Compound & Functional & Remark & Result \\
\hline
InP/GaAs$_{0.3125}$Sb$_{0.6875}$ interface (substrate: GaSb(001)) & ML-HSE06 + SOC & this method failed a lab check & VBO (InP relative to GaAs$_{0.3125}$Sb$_{0.6875}$) -0.75 eV \\
In$_{0.375}$Al$_{0.625}$As$_{0.3125}$Sb$_{0.6875}$/GaAs$_{0.125}$Sb$_{0.875}$ interface (substrate: InAs(110)) & ML-HSE06 + SOC & this method failed a lab check & VBO (In$_{0.375}$Al$_{0.625}$As$_{0.3125}$Sb$_{0.6875}$ relative to GaAs$_{0.125}$Sb$_{0.875}$) -0.33 eV \\
In$_{0.5625}$Al$_{0.4375}$As$_{0.6875}$Sb$_{0.3125}$/GaSb interface (substrate: InAs(110)) & ML-HSE06 + SOC & this method failed a lab check & VBO (In$_{0.5625}$Al$_{0.4375}$As$_{0.6875}$Sb$_{0.3125}$ relative to GaSb) -0.56 eV \\
In$_{0.8125}$Ga$_{0.1875}$P/In$_{0.25}$Al$_{0.75}$As$_{0.875}$Sb$_{0.125}$ interface (substrate: ZnTe(001)) & ML-HSE06 + SOC & this method failed a lab check & VBO (In$_{0.8125}$Ga$_{0.1875}$P relative to In$_{0.25}$Al$_{0.75}$As$_{0.875}$Sb$_{0.125}$) -0.15 eV \\
In0.125Ga0.875As/Ge on Si0.9375Sn0.0625(110) & ML-HSE06 + SOC & this method failed a lab check & VBO (In$_{0.125}$Ga$_{0.875}$As relative to Ge) -0.50 eV \\
In$_{0.0625}$Al$_{0.375}$Ga$_{0.5625}$Sb/In$_{0.375}$Al$_{0.625}$As$_{0.8125}$Sb$_{0.1875}$ interface (substrate: GaSb(110)) & ML-HSE06 + SOC & this method failed a lab check & VBO (In$_{0.0625}$Al$_{0.375}$Ga$_{0.5625}$Sb relative to In$_{0.375}$Al$_{0.625}$As$_{0.8125}$Sb$_{0.1875}$) 0.50 eV \\
Zn$_{0.5}$Cd$_{0.5}$Se/In$_{0.5}$Al$_{0.375}$Ga$_{0.125}$As$_{0.875}$P$_{0.125}$ interface (substrate: InP(001)) & ML-HSE06 + SOC & this method failed a lab check & VBO (Zn$_{0.5}$Cd$_{0.5}$Se relative to In$_{0.5}$Al$_{0.375}$Ga$_{0.125}$As$_{0.875}$P$_{0.125}$) -0.63 eV \\
In$_{0.125}$Ga$_{0.875}$As/In$_{0.875}$Ga$_{0.125}$P interface (substrate: InP(110)) & ML-HSE06 + SOC & this method failed a lab check & VBO (In$_{0.125}$Ga$_{0.875}$As relative to In$_{0.875}$Ga$_{0.125}$P) 0.52 eV \\
Al$_{0.5}$Ga$_{0.5}$As/Al$_{0.125}$Ga$_{0.875}$As interface (substrate: GaAs(001)) & ML-HSE06 + SOC & this method failed a lab check & VBO (Al$_{0.5}$Ga$_{0.5}$As relative to Al$_{0.125}$Ga$_{0.875}$As) -0.22 eV \\
AlSb/In$_{0.6875}$Al$_{0.25}$Ga$_{0.0625}$P$_{0.375}$Sb$_{0.625}$ interface (substrate: InP(001)) & ML-HSE06 + SOC & this method failed a lab check & VBO (AlSb relative to In$_{0.6875}$Al$_{0.25}$Ga$_{0.0625}$P$_{0.375}$Sb$_{0.625}$) -0.08 eV \\
GaAs0.5Sb0.5/GaAs0.625Sb0.375 on GaAs0.5P0.5(001) & ML-HSE06 + SOC & this method failed a lab check & VBO (GaAs$_{0.5}$Sb$_{0.5}$ relative to GaAs$_{0.625}$Sb$_{0.375}$) 0.09 eV \\
Zn$_{0.9375}$Cd$_{0.0625}$Se/ZnS interface (substrate: Si$_{0.03125}$Ge$_{0.96875}$(110)) & ML-HSE06 + SOC & this method failed a lab check & VBO (Zn$_{0.9375}$Cd$_{0.0625}$Se relative to ZnS) 0.49 eV \\
Si0.71875Ge0.28125/Ge on Ge(110) & ML-HSE06 + SOC & this method failed a lab check & VBO (Si$_{0.71875}$Ge$_{0.28125}$ relative to Ge) -0.43 eV \\
In$_{0.4375}$Al$_{0.5625}$As$_{0.625}$P$_{0.375}$/Zn$_{0.375}$Cd$_{0.5}$Mg$_{0.125}$S interface (substrate: In$_{0.8125}$Ga$_{0.1875}$P(001)) & ML-HSE06 + SOC & this method failed a lab check & VBO (In$_{0.4375}$Al$_{0.5625}$As$_{0.625}$P$_{0.375}$ relative to Zn$_{0.375}$Cd$_{0.5}$Mg$_{0.125}$S) 1.09 eV \\
In0.25Ga0.75As0.75Sb0.25/In0.75Al0.25As0.75P0.25 on AlAs0.625Sb0.375(110) & ML-HSE06 + SOC & this method failed a lab check & VBO (In$_{0.25}$Ga$_{0.75}$As$_{0.75}$Sb$_{0.25}$ relative to In$_{0.75}$Al$_{0.25}$As$_{0.75}$P$_{0.25}$) 0.43 eV \\
GaAs$_{0.25}$P$_{0.75}$/Si$_{0.375}$Ge$_{0.625}$ interface (substrate: GaAs(001)) & ML-HSE06 + SOC & this method failed a lab check & VBO (GaAs$_{0.25}$P$_{0.75}$ relative to Si$_{0.375}$Ge$_{0.625}$) -0.46 eV \\
Al0.8125Ga0.1875As0.625Sb0.375/In0.875Al0.125As0.5625P0.4375 on AlAs0.75Sb0.25(001) & ML-HSE06 + SOC & this method failed a lab check & VBO (Al$_{0.8125}$Ga$_{0.1875}$As$_{0.625}$Sb$_{0.375}$ relative to In$_{0.875}$Al$_{0.125}$As$_{0.5625}$P$_{0.4375}$) 0.18 eV \\
InP/Zn0.5Cd0.5Se on InP(001) & ML-HSE06 + SOC & this method failed a lab check & VBO (InP relative to Zn$_{0.5}$Cd$_{0.5}$Se) 0.37 eV \\
Al$_{0.375}$Ga$_{0.625}$As/ZnSe interface (substrate: GaAs(001)) & ML-HSE06 + SOC & this method failed a lab check & VBO (Al$_{0.375}$Ga$_{0.625}$As relative to ZnSe) 0.75 eV \\
Hg0.375Cd0.625S/In0.0625Ga0.9375As0.5Sb0.5 on In0.4375Ga0.5625Sb(001) & ML-HSE06 + SOC & this method failed a lab check & VBO (Hg$_{0.375}$Cd$_{0.625}$S relative to In$_{0.0625}$Ga$_{0.9375}$As$_{0.5}$Sb$_{0.5}$) -1.14 eV \\
In$_{0.375}$Ga$_{0.625}$As$_{0.25}$P$_{0.75}$/GaP interface (substrate: GaAs(001)) & ML-HSE06 + SOC & this method failed a lab check & VBO (In$_{0.375}$Ga$_{0.625}$As$_{0.25}$P$_{0.75}$ relative to GaP) -0.02 eV \\
InAs/CdSe interface (substrate: In$_{0.49}$Ga$_{0.51}$As(001)) & ML-HSE06 + SOC & this method failed a lab check & VBO (InAs relative to CdSe) 0.84 eV \\
In0.8125Ga0.1875As/In0.6875Al0.3125As on In0.5Al0.5As(001) & ML-HSE06 + SOC & this method failed a lab check & VBO (In$_{0.8125}$Ga$_{0.1875}$As relative to In$_{0.6875}$Al$_{0.3125}$As) 0.20 eV \\
Al$_{0.375}$Ga$_{0.625}$As/GaAs$_{0.3125}$Sb$_{0.6875}$ interface (substrate: GaAs(001)) & ML-HSE06 + SOC & this method failed a lab check & VBO (Al$_{0.375}$Ga$_{0.625}$As relative to GaAs$_{0.3125}$Sb$_{0.6875}$) -1.09 eV \\
In$_{0.125}$Ga$_{0.875}$As/In$_{0.3125}$Ga$_{0.6875}$P interface (substrate: Al$_{0.875}$Ga$_{0.125}$P(110)) & ML-HSE06 + SOC & this method failed a lab check & VBO (In$_{0.125}$Ga$_{0.875}$As relative to In$_{0.3125}$Ga$_{0.6875}$P) 0.64 eV \\
ZnS$_{0.9375}$Te$_{0.0625}$/AlP$_{0.9375}$Sb$_{0.0625}$ interface (substrate: GaAs(110)) & ML-HSE06 + SOC & this method failed a lab check & VBO (ZnS$_{0.9375}$Te$_{0.0625}$ relative to AlP$_{0.9375}$Sb$_{0.0625}$) -0.57 eV \\
AlP$_{0.75}$Sb$_{0.25}$/Al$_{0.8125}$Ga$_{0.1875}$As$_{0.125}$P$_{0.875}$ interface (substrate: GaAs(001)) & ML-HSE06 + SOC & this method failed a lab check & VBO (AlP$_{0.75}$Sb$_{0.25}$ relative to Al$_{0.8125}$Ga$_{0.1875}$As$_{0.125}$P$_{0.875}$) 0.42 eV \\
Zn$_{0.9375}$Mg$_{0.0625}$Se/InAs interface (substrate: InP(001)) & ML-HSE06 + SOC & this method failed a lab check & VBO (Zn$_{0.9375}$Mg$_{0.0625}$Se relative to InAs) -0.92 eV \\
Al$_{0.9375}$Ga$_{0.0625}$As$_{0.125}$P$_{0.875}$/AlAs$_{0.75}$Sb$_{0.25}$ interface (substrate: GaAs(001)) & ML-HSE06 + SOC & this method failed a lab check & VBO (Al$_{0.9375}$Ga$_{0.0625}$As$_{0.125}$P$_{0.875}$ relative to AlAs$_{0.75}$Sb$_{0.25}$) -0.78 eV \\
HgTe/Hg$_{0.375}$Cd$_{0.625}$S$_{0.6875}$Te$_{0.3125}$ interface (substrate: InP(110)) & ML-HSE06 + SOC & this method failed a lab check & VBO (HgTe relative to Hg$_{0.375}$Cd$_{0.625}$S$_{0.6875}$Te$_{0.3125}$) 1.06 eV \\
ZnS$_{0.375}$Te$_{0.625}$/Cd$_{0.375}$Mg$_{0.625}$S$_{0.75}$Se$_{0.125}$Te$_{0.125}$ interface (substrate: InP(110)) & ML-HSE06 + SOC & this method failed a lab check & VBO (ZnS$_{0.375}$Te$_{0.625}$ relative to Cd$_{0.375}$Mg$_{0.625}$S$_{0.75}$Se$_{0.125}$Te$_{0.125}$) 0.99 eV \\
Si0.625Ge0.375/Si0.375Ge0.5Sn0.125 on Si0.75Ge0.25(001) & ML-HSE06 + SOC & this method failed a lab check & VBO (Si$_{0.625}$Ge$_{0.375}$ relative to Si$_{0.375}$Ge$_{0.5}$Sn$_{0.125}$) -0.56 eV \\